Machine-learning estimates, not calculations

Crystal & Method & Remark & Work of separation (WoS) [J m-2] \\
\hline
P63/mmc Zr(10-10) on R-3m RbLuSe2(10-14) & ML-estimated r2SCAN+rVV10 & this method failed a lab check: work of separation & 1.2 \\